Estimated by a model fitted to DFT

When an interstitial fluorine atom neighboring a substitutional boron impurity at the carbon site (F$_\text{i}$–B$_\text{C}$) in 4H-silicon carbide [P6$_{3}$mc, No. 186] is calculated with ML-estimated HSE06, the association energy for B$_\text{C}^{-}$ + F$_\text{i}^{+}$ -> (B$_\text{C}$-F$_\text{i}$)$^{0}$ (energy released on pairing) is 1.9 eV.

When a hafnium vacancy defect neighboring a substitutional lutetium impurity at the hafnium site (VHf–LuHf) in monoclinic hafnium oxide [P2$_{1}$/c, No. 14] is calculated with surrogate HSE06 (remark: shallow levels aren't counted), the (−/3−) transition level above the valence band is 2.18 eV.

When an interstitial copper atom neighboring gold at a substitutional site (Cu$_\text{i}$–Au$_\text{Si}$) in diamond cubic silicon is calculated with estimated HSE06, the association energy for neutral pair from neutral constituents (energy released on pairing) is 1.22 eV.

We ran surrogate HSE06 on an interstitial chromium atom neighboring a substitutional zirconium impurity at the beryllium site (Cr$_\text{i}$–Zr$_\text{Be}$) in wurtzite beryllium oxide and found that its association energy for Zr$_\text{Be}^{2+}$ + Cr$_\text{i}^{3+}$ -> (Zr$_\text{Be}$-Cr$_\text{i}$)$^{5+}$ (energy released on pairing) is -2.95 eV.

When B on C's site next to Si on C's site in C [Fd-3m] is calculated with ML-predicted HSE06, the association energy for B$_\text{C}^{-}$ + Si$_\text{C}^{0}$ -> (B$_\text{C}$-Si$_\text{C}$)$^{-}$ (energy released on pairing) is -1.37 eV.

We ran surrogate HSE06 on a substitutional cadmium impurity at the gallium site neighboring a substitutional aluminum impurity at the gallium site (CdGa–AlGa) in monoclinic gallium oxide and found that its association energy for neutral pair from neutral constituents (energy released on pairing) is 0.07 eV.

We ran surrogate r2SCAN on bismuth diffusing interstitially in ordered ferroelectric HZO (charge state +3) and found that its migration barrier is 1.92 eV.

We ran ML-estimated r2SCAN on silicon diffusing interstitially in zinc-blende ZnS (charge state +2) and found that its migration barrier is 0.91 eV.

When a substitutional zirconium impurity at the hafnium site neighboring a substitutional fluorine impurity at the oxygen site (ZrHf–FO) in zircon-type hafnium silicate is calculated with ML-predicted HSE06, the association energy for F$_\text{O}^{-}$ + Zr$_\text{Hf}^{-}$ -> (F$_\text{O}$-Zr$_\text{Hf}$)$^{2-}$ (energy released on pairing) is 0 eV.

When a zirconium vacancy defect neighboring a substitutional lanthanum impurity at the zirconium site (VZr–LaZr) in baddeleyite (zirconia) is calculated with ML-HSE06, the association energy for neutral pair from neutral constituents (energy released on pairing) is 1.32 eV.

When a substitutional silicon impurity at the oxygen site neighboring a substitutional niobium impurity at the zinc site (SiO–NbZn) in monoclinic IGZO (InGaZnO$_{4}$) [P2/m, No. 10] (modeled as an ordered alloy) is calculated with estimated HSE06, the association energy for E$_{F}$ = E$_{v}$ + E$_{g}$/2 (energy released on pairing) is 0.16 eV.

When a substitutional lutetium impurity at the boron site neighboring a substitutional aluminum impurity at the boron site (LuB–AlB) in h-boron nitride [P6$_{3}$/mmc, No. 194] is calculated with ML-estimated HSE06, the association energy for Al$_\text{B}^{0}$ + Lu$_\text{B}^{+}$ -> (Al$_\text{B}$-Lu$_\text{B}$)$^{+}$ (energy released on pairing) is 0.66 eV.

We ran ML-predicted r2SCAN on zinc-vacancy-assisted migration of zinc-site iron in wurtzite zinc oxide (charge state 0) and found that its migration barrier is 1.3 eV.

When an interstitial nickel atom neighboring a substitutional silver impurity at the calcium site (Ni$_\text{i}$–Ag$_\text{Ca}$) in fluorite calcium fluoride is calculated with ML-estimated HSE06, the association energy for Ag$_\text{Ca}^{-}$ + Ni$_\text{i}^{0}$ -> (Ag$_\text{Ca}$-Ni$_\text{i}$)$^{-}$ (energy released on pairing) is 0.7 eV.

When an aluminum vacancy defect neighboring a substitutional iron impurity at the aluminum site (VAl–FeAl) in w-aluminum nitride is calculated with ML-predicted HSE06, the association energy for Fe$_\text{Al}^{0}$ + v$_\text{Al}^{0}$ -> (Fe$_\text{Al}$-v$_\text{Al}$)$^{0}$ (energy released on pairing) is 0.27 eV.

When carbon-vacancy-assisted migration of carbon-site tellurium in rock-salt titanium carbide is calculated with ML-predicted r2SCAN, the migration barrier is 5.07 eV.